- As2 S3 (space group P2₁/c), bromine-for-arsenic substitution, optimal growth conditions for forming the defect: ML-r²SCAN+rVV10 with HSE06 band edges (remark: further charges may be stable) formation energy in the +1 charge state with the Fermi level at the valence band maximum 0.6 eV
- Ba1 S4 Sb2 (space group P2₁/c): ML-r²SCAN+rVV10 theoretical minimum κL 0.45 W/m·K
- As4 In2 Si1 Zn1 (space group Pna2₁): ML-r2SCAN meta-GGA average volume per atom 25 Å3/atom
- Au3 Sn4 Sr2 Zn1 (space group P4̄m2): ML-r2SCAN meta-GGA mean sound velocity vm 1.6 km/s
- Mn1 S2 Sr1 (space group Pnma), T/K = 300: ML-r²SCAN+rVV10 90% quantile of the κL-weighted phonon frequency distribution 132 1/cm
- Al8 Pd13 S4 Y1 (space group C2/m): ML-r2SCAN meta-GGA plasmonic FOM (−Re ε/Im ε) at 633 nm 0.2
- Ca3 Fe2 O7 (space group I4/mmm): ML-r²SCAN+U vib. free energy (200 K) 48 meV atom⁻¹
- Ag2 B1 Mg6 P1 (space group R3̄): ML-r2SCAN meta-GGA ε′(633 nm) -2